However they are worded, all statements below give machine-learned estimates of the named method's results, not calculations or measurements. Some random noise has been added.

The ML-estimated HSE06 value of the pair binding energy for the Ti-on-Ge substitution and Te on a host lattice site side by side in germanium (remark: all defects neutral) is 1.5 eV.
The ML-estimated HSE06 total binding energy (energy released on assembling the neutral cluster from isolated neutral defects) for the SiBeV complex in germanium is 0.3 eV.
Evaluating the trapping energy (energy released when the neutral cluster binds one more neutral interstitial) for an interstitial W atom bound to a dopant-vacancy complex of composition Sb3V in germanium with ML-estimated HSE06 gives 2.3 eV.
Based on ML-estimated HSE06, the sequential binding energy (energy with which the preformed neutral cluster holds one further neutral interstitial) for the complex formed when Sc at an interstitial site joins a cluster of two Mg substituted next to a vacancy in silicon is estimated at about 2.7 eV.
Here the neutral-pair binding energy (positive when the pair is more stable than its separate neutral parts) for a single Cu atom replacing Ge directly beside Cr substituting for Ge in SiGe, ordered as zinc blende (the real alloy is random) is given by ML-estimated HSE06 as 0.64 eV.
